Q: What does ML-r2SCAN meta-GGA give for triclinic KC7Cl13F6 (space group P-1)?
A: The highest phonon frequency is 1224 cm-1.

Task: estimate the ML-r2SCAN meta-GGA result for CoIrSi (space group Pnma).
Answer: highest phonon frequency 440 cm-1

Task: estimate the ML-r2SCAN meta-GGA result for Sc6PdGa2 (space group Immm).
Answer: highest phonon frequency 276 cm-1

Task: estimate the ML-r2SCAN meta-GGA result for Rb2CdGeS4 (space group Pmn21).
Answer: highest phonon frequency 408 cm-1